Surrogate-model predictions

Q: What does ML-predicted r²SCAN+rVV10 give for P2_1/m Ir4Si5(10-1)/P2_1/c PrCuS2(001) (remark: this method failed a lab check: work of separation)?
A: The work per unit area to separate the interface into two free surfaces is 1.4 J m⁻².

Q: What does ML-predicted r²SCAN+rVV10 give for P-3m1 Co2AlSi2(01-11)/Fm-3m barium magnesium tungstate (100) (remark: this method failed a lab check: work of separation)?
A: The work per unit area to separate the interface into two free surfaces is 1.6 J m⁻².

Q: What does ML-predicted r²SCAN+rVV10 give for Pnnm ruthenium diarsenide (001)/F-43m indium phosphide (110)?
A: The work per unit area to separate the interface into two free surfaces is 1.5 J m⁻².

Task: estimate the ML-predicted r²SCAN+rVV10 result for Pm-3m Cu3Au(100)/Pm-3m NdZn(100).
Answer: work per unit area to separate the interface into two free surfaces 3.2 J m⁻²

Q: What does ML-predicted r²SCAN+rVV10 give for F-43m zinc sulfide (110)/Fm-3m strontium oxide (100)?
A: The work per unit area to separate the interface into two free surfaces is 0.7 J m⁻².

Q: What does ML-predicted r²SCAN+rVV10 give for Pna21 ZnSiN2(100) on Pnnm RuSb2(010)?
A: The work per unit area to separate the interface into two free surfaces is 1.5 J m⁻².

Q: What does ML-predicted r²SCAN+rVV10 give for I4/mmm diplatinum silicide (100)/I4_1/a strontium molybdate (001) (remark: this method failed a lab check: work of separation)?
A: The work per unit area to separate the interface into two free surfaces is 0.6 J m⁻².

Task: estimate the ML-predicted r²SCAN+rVV10 result for Pm-3n Nb3Pt(111)/P-62m palladium silicide (10-10).
Answer: work per unit area to separate the interface into two free surfaces 4.2 J m⁻²